| crystal | space group | system | theory | remark | formation energy with the Fermi level at midgap [eV] |
|---|---|---|---|---|---|
| SrIn2Se4 | Fd-3m | Se vacancy, in the growth that favours it most | ML-r2SCAN with HSE06 band edges | further charges may be stable | 0.53 |
| Ga6Zr2YKTe6Se | P21/c, no. 14 | F_{Te}, at the allowed chemical potentials that minimize its formation energy | ML-r2SCAN+rVV10 with HSE06 band edges | further charges may be stable | 1.63 |